Values estimated by a neural network for possibly hypothetical materials (not first-principles results)

We ran ML-r²SCAN on Ti3NbGa2C2 [P3m1, No. 156] and found that its bare Drude plasma energy is 3.2 eV. We ran ML-r²SCAN on Zr18Mn3AlBi15 [P-43n, No. 218] and found that its bare Drude plasma energy is 1.9 eV. We ran ML-r²SCAN on Ag4Y5Al [C2/m] and found that its bare Drude plasma energy is 2.8 eV. When Ba3LaSe4 [Cmmm, No. 65] is calculated with ML-r2SCAN+rVV10, the bare Drude plasma energy is 3.0 eV. We ran ML-r²SCAN on BaAu2AgSn [P4/nmm, No. 129] and found that its bare Drude plasma energy is 4.2 eV. When SrIrGe2 [Cmmm] is calculated with ML-r2SCAN+rVV10, the bare Drude plasma energy is 4.2 eV. When Ca2Y7AlGe5Pt3 [R32] is calculated with ML-r²SCAN, the bare Drude plasma energy is 1.9 eV. When La6BiAs2S3 [C2/m] is calculated with ML-r2SCAN+rVV10, the bare Drude plasma energy is 3.3 eV. We ran ML-r²SCAN on La2Pd4Al3Si [P-4m2, No. 115] and found that its bare Drude plasma energy is 4.1 eV. When CrCo2Rh [I-4m2, No. 119] is calculated with ML-r²SCAN, the bare Drude plasma energy is 4.9 eV. When Sr4Zn4InRh [C2/m] is calculated with ML-r²SCAN, the bare Drude plasma energy is 2.8 eV. When YIr2Si2 [I4/mmm] is calculated with ML-r²SCAN, the bare Drude plasma energy is 4.5 eV.